Calculated results with some random noise added

1. polar orthorhombic HfO2, F on O's site next to Si on Hf's site: approximate HSE06 complex binding energy, F_O(+1) + Si_Hf(0) → F_O–Si_Hf(+1) 0.47 eV